Zr4W (space group I4/m, no. 87) / ML-r²SCAN / DOS at the Fermi level: 1.3 per eV per atom